Estimated by a model fitted to DFT

Within ML-HSE06, Cr diffusing interstitially in polar orthorhombic hafnium oxide (q = +2) is found to have a migration barrier of 2.88 eV.

Hf migration by the interstitial mechanism in Ga2O3 (C2/m) (β-phase, charge +2) was studied in surrogate r²SCAN, where its migration barrier equals 2 eV.